Crystal & Functional & Remark & Result \\
\hline
Cd$_{0.5}$Mg$_{0.5}$S$_{0.6875}$Te$_{0.3125}$/Zn$_{0.3125}$Cd$_{0.1875}$Mg$_{0.5}$Se$_{0.75}$Te$_{0.25}$ heterojunction on a (110) InP substrate & ML-HSE06 + SOC & this method failed a lab check & valence band offset ΔE$_v$ (positive if lower in Zn$_{0.3125}$Cd$_{0.1875}$Mg$_{0.5}$Se$_{0.75}$Te$_{0.25}$) 0.01 eV \\
In0.8125Al0.1875P/AlSb on AlAs0.375Sb0.625(001) & ML-HSE06 + SOC & this method failed a lab check & valence band offset ΔE$_v$ (positive if lower in AlSb) -0.75 eV \\
In0.4375Ga0.5625As/ZnSe0.375Te0.625 on GaSb(001) & ML-HSE06 + SOC & this method failed a lab check & valence band offset ΔE$_v$ (positive if lower in ZnSe$_{0.375}$Te$_{0.625}$) 0.36 eV \\
Al$_{0.75}$Ga$_{0.25}$As$_{0.3125}$Sb$_{0.6875}$/GaSb heterojunction on a (110) In$_{0.25}$Al$_{0.75}$Sb substrate & ML-HSE06 + SOC & this method failed a lab check & valence band offset ΔE$_v$ (positive if lower in GaSb) -0.40 eV \\
Ga$_{0.75}$In$_{0.25}$N/Ga$_{0.375}$Al$_{0.625}$N heterojunction on a (0001) In$_{0.125}$Ga$_{0.875}$N substrate & ML-HSE06 + SOC & this method failed a lab check & valence band offset ΔE$_v$ (positive if lower in Al$_{0.625}$Ga$_{0.375}$N) 0.47 eV \\
Mg$_{0.8125}$Hg$_{0.1875}$S/In$_{0.375}$Al$_{0.3125}$Ga$_{0.3125}$P heterojunction on a (110) GaP substrate & ML-HSE06 + SOC & this method failed a lab check & valence band offset ΔE$_v$ (positive if lower in In$_{0.375}$Al$_{0.3125}$Ga$_{0.3125}$P) -1.35 eV \\
GaSb/In$_{0.0625}$Ga$_{0.9375}$As$_{0.3125}$Sb$_{0.6875}$ heterojunction on a (001) GaAs substrate & ML-HSE06 + SOC & this method failed a lab check & valence band offset ΔE$_v$ (positive if lower in In$_{0.0625}$Ga$_{0.9375}$As$_{0.3125}$Sb$_{0.6875}$) 0.26 eV \\
GaAs/Zn$_{0.125}$Hg$_{0.1875}$Mg$_{0.6875}$Se heterojunction on a (001) InP substrate & ML-HSE06 + SOC & this method failed a lab check & valence band offset ΔE$_v$ (positive if lower in Zn$_{0.125}$Hg$_{0.1875}$Mg$_{0.6875}$Se) 1.33 eV \\
In0.25Ga0.75N/In0.1875Al0.8125N on Al0.9375Ga0.0625N(0001) & ML-HSE06 + SOC & this method failed a lab check & valence band offset ΔE$_v$ (positive if lower in In$_{0.1875}$Al$_{0.8125}$N) 0.63 eV \\
In$_{0.3125}$Al$_{0.375}$Ga$_{0.3125}$Sb/GaSb heterojunction on a (110) GaSb substrate & ML-HSE06 + SOC & this method failed a lab check & valence band offset ΔE$_v$ (positive if lower in GaSb) -0.03 eV \\
Ga$_{0.25}$In$_{0.75}$Sb/Ga$_{0.6875}$In$_{0.3125}$Sb heterojunction on a (001) AlAs$_{0.25}$Sb$_{0.75}$ substrate & ML-HSE06 + SOC & this method failed a lab check & valence band offset ΔE$_v$ (positive if lower in In$_{0.3125}$Ga$_{0.6875}$Sb) 0.13 eV \\
Al0.1875Ga0.8125As/GaAs0.375P0.625 on GaAs(001) & ML-HSE06 + SOC & this method failed a lab check & valence band offset ΔE$_v$ (positive if lower in GaAs$_{0.375}$P$_{0.625}$) 0.06 eV \\
Ga$_{0.1875}$In$_{0.8125}$P/Ga$_{0.375}$Al$_{0.625}$Sb heterojunction on a (001) Cd$_{0.6875}$Mg$_{0.3125}$Se substrate & ML-HSE06 + SOC & this method failed a lab check & valence band offset ΔE$_v$ (positive if lower in Al$_{0.625}$Ga$_{0.375}$Sb) -0.72 eV \\
Ga$_{0.3125}$In$_{0.6875}$P/Ge$_{0.1875}$Si$_{0.8125}$ heterojunction on a (110) Si substrate & ML-HSE06 + SOC & this method failed a lab check & valence band offset ΔE$_v$ (positive if lower in Si$_{0.8125}$Ge$_{0.1875}$) 0.01 eV \\
Ge$_{0.125}$Si$_{0.875}$/Si$_{0.8125}$Ge$_{0.125}$Sn$_{0.0625}$ heterojunction on a (001) GaAs substrate & ML-HSE06 + SOC & this method failed a lab check & valence band offset ΔE$_v$ (positive if lower in Si$_{0.8125}$Ge$_{0.125}$Sn$_{0.0625}$) -0.06 eV \\
Ga$_{0.5625}$Al$_{0.4375}$As/AlAs heterojunction on a (001) AlAs$_{0.75}$Sb$_{0.25}$ substrate & ML-HSE06 + SOC & this method failed a lab check & valence band offset ΔE$_v$ (positive if lower in AlAs) 0.34 eV \\